* Sr2S(CN2) [#1], strontium self-interstitial, at the chemical potential limit most favorable to the defect: ML-r2SCAN with HSE06 band edges (remark: further charges may be stable) ΔHf (EF = E_VBM + Eg/2) 1.82 eV
* rock-salt radium oxide, manganese on the radium site, at the chemical potential limit most favorable to the defect: ML-r2SCAN with HSE06 band edges (remark: further charges may be stable) ΔHf (EF = E_VBM + Eg/2) 0.86 eV
* RbInTe2S [#9], iodine on the tellurium site, at the chemical potential limit most favorable to the defect: ML-r2SCAN with HSE06 band edges (remark: further charges may be stable) ΔHf (EF = E_VBM + Eg/2) 0.95 eV
* Ag2ZnGeSe4 [#82], zinc vacancy, at the chemical potential limit most favorable to the defect: ML-r2SCAN with HSE06 band edges (remark: further charges may be stable) ΔHf (EF = E_VBM + Eg/2) 0.77 eV